Surrogate-model predictions for known or invented materials (not simulated directly):

| crystal | space group | functional | formation energy [eV per atom] |
|---|---|---|---|
| AlNdO₃ | P2₁/c | ML-DFT-r2SCAN | -3.5 |
| BiCo₄Zr | F4̄3m | ML-DFT-r2SCAN | 0.0 |
| CrKO₆Ru | P312 | ML-DFT-r2SCAN | -1.5 |
| AlC₃In₂Mo₂Nb₄ | P6₃/mmc | ML-DFT-r2SCAN | -0.4 |
| HfTi3Nb2 | C2/m | ML-DFT-r2SCAN | 0.1 |
| Ag₃AlAu₅Fe₅Y₆ | P4/n | ML-DFT-r2SCAN | -0.4 |
| Ba₃Pt₂Sn₃ | Cmcm | ML-DFT-r2SCAN | -0.8 |
| N₂NbRb | Pnma | ML-DFT-r2SCAN | -1.0 |
| Cu₂FO₂Rh | Pnma | ML-DFT-r2SCAN | -0.9 |
| CoHf₃Ni₃ | C2/m | ML-DFT-r2SCAN | -0.4 |
| Co₄Ga₄NbTi₃ | R3̄m | ML-DFT-r2SCAN | -0.3 |
| La3Co2Pt | P-3m1 | ML-DFT-r2SCAN | -0.3 |